Estimated by a model fitted to DFT

The V_Cu-Li_i pair in Cu2O (Pn-3m) was studied in ML-predicted HSE06, where its charge-conserving binding energy for v_Cu(-1) + Li_i(+1) → v_Cu–Li_i(0) equals 1.92 eV.

Within ML-estimated HSE06, the P_O-Zn_Zr pair in Hf0.5Zr0.5O2 in hafnia's polar orthorhombic form, with Hf and Zr in alternate (001) planes is found to have a stabilization energy of the pair in P_O(-1) + Zn_Zr(-2) → P_O–Zn_Zr(-3) of 0.31 eV.

Within ML-estimated HSE06, the As_N-I_N pair in w-AlN is found to have a fixed-charge binding energy for As_N(0) + I_N(+2) → As_N–I_N(+2) of 0.12 eV.

A Mn_Hf substitution beside an Al_Hf substitution in HfO2 (Pca21) was studied in ML-estimated HSE06, where its binding energy for E_F pinned at mid-gap equals 0.06 eV.

The nearest-neighbour pair of one O atom in an interstitial position and a single As atom replacing Ga in crystalline InGaZnO4, with Ga and Zn ordered in rows was studied in ML-HSE06, where its binding energy (attraction positive) for As_Ga(+2) + O_i(0) → As_Ga–O_i(+2) equals -0.1 eV.

Within ML-predicted HSE06, F on O's site next to Ti on Zr's site in zircon-type ZrSiO4 is found to have a complex binding energy with E_F at mid-gap of 0.19 eV.

The nearest-neighbour pair of Ti at a site normally held by C and the Ge-on-Si substitution in 3C-SiC was studied in ML-predicted HSE06, where its E_B (neutral) equals 0.06 eV.

The first-neighbour pair formed by Mg on the Y sublattice and the Ta_Y substitutional defect in bixbyite Y2O3 was studied in ML-predicted HSE06, where its binding energy (positive if they attract) (Mg_Y(0) + Ta_Y(+2) → Mg_Y–Ta_Y(+2)) equals 0.33 eV.

One H atom in an interstitial position with one Sn atom in place of a host Cd atom as its nearest neighbour in zinc-blende CdTe was studied in ML-predicted HSE06, where its charge-conserving binding energy for Sn_Cd(0) + H_i(+1) → Sn_Cd–H_i(+1) equals 0.71 eV.

C occupying one O site immediately neighbouring the F-on-O substitution in anatase TiO2 (I41/amd) was studied in ML-predicted HSE06, where its binding energy in the neutral charge state equals 0.69 eV.

Sc substituting for Zn adjacent to substitutional F on the S site in cubic ZnS was studied in estimated HSE06, where its binding energy (positive if they attract) (between neutral defects) equals 1.92 eV.

The Nb_Ga substitutional defect adjacent to the B-on-Ga substitution in α-GaN was studied in ML-HSE06, where its binding energy (positive if they attract) (B_Ga(0) + Nb_Ga(+2) → B_Ga–Nb_Ga(+2)) equals 0.26 eV.